Estimates for ideal, clean interfaces

P-4m2 Ga2AsP(112) [zincblende (110)] on Cmc21 Sr2Nb2O7(010) was studied in ML-r2SCAN+rVV10, where its work of separation equals 0.9 J/m².
Ir(111)/MgB-terminated MgB<sub>2</sub>(10−14) (aluminium diboride type) was studied in ML-r2SCAN+rVV10 (remark: this method has passed no lab check, and failed one on pairs that react), where its work of separation equals 3.6 J/m².
a film of monoclinic Ni<sub>3</sub>Sn<sub>4</sub>(100) on cubic TiC(100) was studied in ML-r2SCAN+rVV10, where its work of separation equals 2.3 J/m².
Within ML-r2SCAN+rVV10, a film of cubic Al(111) on tetragonal Nb<sub>5</sub>Si<sub>3</sub>(110) is found to have a work of separation of 3.4 J/m².
P6/mmm HfB2(0001) on R-3m Ti5Al2C3(0001) was studied in ML-r2SCAN+rVV10, where its work of separation equals 8.4 J/m².
Within ML-r2SCAN+rVV10, Sn(100) on YAlO3(010) (orthorhombic perovskite structure) (remark: this method failed a lab check: a work of adhesion's change between two substrates) is found to have a work of separation of 1.3 J/m².
a film of orthorhombic Ni<sub>3</sub>B(010) on SiO<sub>2</sub>(101) [I-42d] was studied in ML-r2SCAN+rVV10 (remark: this method failed a lab check: work of separation), where its work of separation equals 2.3 J/m².
a film of tetragonal Ba<sub>2</sub>HfS<sub>4</sub>(001) on cubic BeS(100) was studied in ML-r2SCAN+rVV10, where its work of separation equals 1.4 J/m².
Within ML-r2SCAN+rVV10, Im-3m W(110) on P63/mmc Os(0001) is found to have a work of separation of 6.3 J/m².
a film of hexagonal Re(10-10) on tetragonal BaTe<sub>3</sub>(100) was studied in ML-r2SCAN+rVV10 (remark: this method failed a lab check: work of separation), where its work of separation equals 2.4 J/m².
Within ML-r2SCAN+rVV10, a film of cubic HfRu(100) on tetragonal ZrS(001) is found to have a work of separation of 2.4 J/m².
a film of hexagonal YB<sub>2</sub>(11-20) on orthorhombic Y<sub>3</sub>Ge<sub>4</sub>(001) was studied in ML-r2SCAN+rVV10, where its work of separation equals 2.2 J/m².
Within ML-r2SCAN+rVV10, a film of hexagonal MoSe<sub>2</sub>(0001) on orthorhombic BaSi<sub>2</sub>O<sub>5</sub>(100) is found to have a work of separation of 0.2 J/m².
a film of hexagonal LaGa<sub>2</sub>(10-11) on cubic CsPbF<sub>3</sub>(110) was studied in ML-r2SCAN+rVV10 (remark: this method failed a lab check: work of separation), where its work of separation equals 1 J/m².
Within ML-r2SCAN+rVV10, a film of SnSe(010) [Cmcm] on cubic NaCl(100) is found to have a work of separation of 0.3 J/m².
Within ML-r2SCAN+rVV10, a film of rhombohedral Bi<sub>2</sub>Te<sub>2</sub>Se(0001) on hexagonal CdS(0001)A is found to have a work of separation of 0.3 J/m².